{"compound": "R-3m KLaTe2(10-11) on I-42d CuBS2(103)", "method": "ML-r2SCAN+rVV10 with HSE06 band edges", "valence offset (film less substrate) [eV]": 0.31}